Surrogate-model predictions

V(110) (Im-3m) covered by Sr$_2$Ru$_3$O$_{10}$(100) (C2/m) by surrogate r²SCAN+rVV10 => interface separation energy 4.29 J m⁻²
AgScSe$_2$(10-10) (P-3m1) covered by YPd$_3$(100) (Pm-3m) by surrogate r²SCAN+rVV10 (remark: this method failed a lab check: work of separation) => interface separation energy 1.76 J m⁻²